Estimates, from a fitted model

# ML-estimated Young's modulus [GPa]; ML-estimated Debye temperature θ_D [K]; ML-estimated temperature of fusion [K]; ML-estimated formation enthalpy per atom [eV/atom]
Rb4Si23, 126 446 1200 -0.08
Cu6Ge5, 123 335 810 -0.02
NdH3Se3O6, 45.1 253 750 -1.35
Ge2Br2O, 22.1 161 560 -0.89
Ge7V4, 245 479 1400 -0.19
CoCrSn, 145 345 1300 -0.02
ZnCLi2, 130 556 1200 -0.12
CaCu3O12Sn4, 233 549 1800 -1.77
Ru3W, 432 448 2500 -0.07
Ti0.36Nb0.64N, 447 636 2800 -1.44
Ta0.1Ni0.9Ir, 325 361 1800 -0.09
CaGeN10W6, 297 458 2200 -0.52
Ge3NaO9Ta, 94 383 1500 -2.24
P63/mmc Co0.94Ni0.06, 208 450 1700 -0.01
HoPS4 (holmium thiophosphate), 53 270 1300 -1.21
As2FeNiTi2, 210 430 1500 -0.77
Ti0.6Nb0.4C, 499 838 3200 -0.91
Pd1.0125Mn0.39Fe0.585Se1.0125, 69 203 1100 -0.44
CoLu3, 66 177 1200 -0.22
Al23Cr23Ni54, 171 378 1500 -0.26
Hf0.2Nb0.8B2, 540 800 3300 -0.79
Fe3.78Ge0.22N0.86, 139 332 1300 -0.06
Pnma AsCoNaO4, 85 407 1300 -1.69
AuGe, 78 182 680 -0.01